Task: estimate the ML-r2SCAN with HSE06 band edges result for Cl incorporated on the O sublattice in Lu$_{6}$Ge$_{4}$O$_{17}$ (No. 13) (in the growth that favours it most) (remark: further charges may be stable).
Answer: formation energy with Fermi level in mid gap 1.18 eV

Q: What does ML-r2SCAN with HSE06 band edges give for F incorporated on the Se sublattice in CaCdSe$_{2}$ (No. 33) (in the growth that favours it most) (remark: further charges may be stable)?
A: The formation energy with Fermi level in mid gap is 1.03 eV.

Q: What does an ML model of the study of a defect (r2SCAN+rVV10, against HSE06's band edges) give for F on S's site in Rb2CS3 (C2/c) (remark: further charges may be stable)?
A: The defect's formation energy in mid-gap, under the growth that favours it is 1.73 eV.

Q: What does ML-r2SCAN with HSE06 band edges give for Be on the P site in BeNaP (No. 129) (in the growth that favours it most) (remark: further charges may be stable)?
A: The formation energy with Fermi level in mid gap is 2.58 eV.

Q: What does ML-r2SCAN with HSE06 band edges give for Mg on the Ca site in Mg$_{2}$CaAs$_{2}$ (No. 164) (in the growth that favours it most) (remark: further charges may be stable)?
A: The formation energy with Fermi level in mid gap is 0.36 eV.

Q: What does ML-r2SCAN+rVV10 with HSE06 band edges give for As incorporated on the Cd sublattice in ordered Mg$_{0.5}$Cd$_{0.5}$Te$_{0.25}$Se$_{0.75}$ (No. 5) (in the growth that favours it most) (remark: further charges may be stable)?
A: The formation energy with Fermi level in mid gap is 1.54 eV.

Q: What does an ML model of the study of a defect (r2SCAN, against HSE06's band edges, with one trapped carrier's self-interaction removed) give for Ti incorporated on the Hf sublattice in HfAg$_{2}$TeO$_{6}$ (No. 146) (remark: further charges may be stable)?
A: The defect's formation energy in mid-gap, under the growth that favours it is 0.32 eV.

Q: What does an ML model of the study of a defect (r2SCAN, against HSE06's band edges) give for a Mn interstitial defect in yttrium(III) fluoride (YF$_{3}$) (No. 62) (remark: further charges may be stable)?
A: The defect's formation energy in mid-gap, under the growth that favours it is 2.06 eV.